1. BO (R-3m, rhombohedral): ML-r²SCAN c-axis hole effective mass 0.78 mₑ
2. Ag3Ni(CO3)(PO4) (P21/m), at 300 K: ML-r2SCAN+U phonon thermal conductivity 1.09 W/m-K